According to ML-r2SCAN+U+rVV10, rhombohedral TiMoP$_3$O$_{12}$ (space group #161) has a bulk modulus B$_0$ of 77 GPa.